Surrogate-model predictions

Hf0.5Zr0.5O2 in hafnia's polar orthorhombic form, with Hf and Zr in alternate (001) planes, substitutional As on the Zr sublattice paired with Ca at a Hf site
functional: ML-estimated HSE06
binding energy with pair and constituents neutral: 3.13 eV